Values estimated by a neural network for materials that may not exist (not calculations).

According to ML-DFT (PBEsol), the (110) surface plane of ZnRhGa3 (No. 63) has a work function of 4.33 eV.